Machine-learning estimates for materials that may not exist (not calculations):

We ran ML-r²SCAN+rVV10 on ScHCl<sub>2</sub> in Pmmn, orthorhombic and found that its hole effective mass m<sub>p</sub>* is 1.27 mₑ.

We ran ML-r2SCAN meta-GGA on Ba2Ge2As3P in C2 and found that its hole effective mass m<sub>p</sub>* is 0.42 mₑ.

When Ag<sub>3</sub>Sb<sub>3</sub>O<sub>6</sub>(AsO<sub>4</sub>)<sub>2</sub> in P2<sub>1</sub>/c, monoclinic is calculated with ML-r2SCAN meta-GGA, the hole effective mass m<sub>p</sub>* is 11.1 mₑ.

We ran ML-r²SCAN+rVV10 on CsRb2LaSb2Te6 in C2/m and found that its hole effective mass m<sub>p</sub>* is 1.13 mₑ.